melt-quenched amorphous La0.64Nb0.26Ta0.1O1.86; ML-r2SCAN+rVV10 (remark: a learned potential made the glass); formation energy -3.49 eV/atom
melt-quenched amorphous silicon zirconium oxynitride (Si0.88Zr0.12O1.797N0.135); ML-r2SCAN+rVV10 (remark: a learned potential made the glass); formation energy -2.87 eV/atom
melt-quenched amorphous zirconium hafnium lanthanum oxynitride (Zr0.53Hf0.24La0.23O0.923N0.641); ML-r2SCAN+rVV10 (remark: a learned potential made the glass); formation energy -2.84 eV/atom
melt-quenched amorphous Ti0.74Al0.19Si0.07O1.91; ML-r2SCAN+rVV10 (remark: a learned potential made the glass); formation energy -3.25 eV/atom
melt-quenched amorphous silicon boron magnesium oxynitride (Si0.79B0.11Mg0.1O0.568N0.852); ML-r2SCAN+rVV10 (remark: a learned potential made the glass); formation energy -1.72 eV/atom
melt-quenched amorphous Ge0.57Al0.25W0.18O2.05; ML-r2SCAN+rVV10 (remark: a learned potential made the glass); formation energy -2.11 eV/atom
melt-quenched amorphous Zr0.62Si0.25B0.13O1.94; ML-r2SCAN+rVV10 (remark: a learned potential made the glass); formation energy -3.33 eV/atom
amorphous Co52Si32Ti16 oxide; ML-r2SCAN+rVV10 (remark: a learned potential made the glass); formation energy -2.49 eV/atom
amorphous Mo82Ta10Si8 oxide; ML-r2SCAN+rVV10 (remark: a learned potential made the glass); formation energy -2.37 eV/atom
amorphous Ge33La31Se36; ML-r2SCAN+rVV10 (remark: a learned potential made the glass); formation energy -1.18 eV/atom
melt-quenched amorphous P0.56Si0.32Ge0.12; ML-r2SCAN+rVV10 (remark: a learned potential made the glass); formation energy -0.08 eV/atom
melt-quenched amorphous silicon-boron-carbon (4 at.% Si, 19 at.% B and 77 at.% C, 2.049 g/cm3); ML-r2SCAN+rVV10 (remark: a learned potential made the glass); formation energy 0.50 eV/atom
amorphous Ge11Se47As42; ML-r2SCAN+rVV10 (remark: a learned potential made the glass); formation energy -0.05 eV/atom
amorphous La46Hf31Ti23 oxide; ML-r2SCAN+rVV10 (remark: a learned potential made the glass); formation energy -3.70 eV/atom
melt-quenched amorphous lanthanum aluminum oxynitride (La0.62Al0.38O0.586N0.61); ML-r2SCAN+rVV10 (remark: a learned potential made the glass); formation energy -2.42 eV/atom
melt-quenched amorphous SiBNH (atomic ratio Si:B:N:H = 13:70:6:11, 2.865 g/cm3); ML-r2SCAN+rVV10 (remark: a learned potential made the glass); formation energy 0.19 eV/atom
a-Ti0.63B0.19Nb0.11Fe0.07; ML-r2SCAN (remark: a learned potential made the glass); formation energy -0.11 eV/atom
melt-quenched amorphous Ti0.46Ta0.36Nb0.18O2.27; ML-r2SCAN+rVV10 (remark: a learned potential made the glass); formation energy -3.10 eV/atom
melt-quenched amorphous tungsten boron oxynitride (W0.79B0.21O2.375N0.207); ML-r2SCAN+rVV10 (remark: a learned potential made the glass); formation energy -2.18 eV/atom
amorphous Ge72Te14Si7La7 oxide; ML-r2SCAN+rVV10 (remark: a learned potential made the glass); formation energy -1.85 eV/atom
melt-quenched amorphous Al0.49Se0.26S0.25; ML-r2SCAN+rVV10 (remark: a learned potential made the glass); formation energy -0.88 eV/atom
melt-quenched amorphous Zn0.36Sn0.29Zr0.29Ge0.06O1.64; ML-r2SCAN+rVV10 (remark: a learned potential made the glass); formation energy -2.32 eV/atom
melt-quenched amorphous boron aluminum oxynitride (B0.62Al0.38O1.091N0.273); ML-r2SCAN+rVV10 (remark: a learned potential made the glass); formation energy -2.39 eV/atom
a-In0.56Al0.29La0.15; ML-r2SCAN (remark: a learned potential made the glass); formation energy -0.16 eV/atom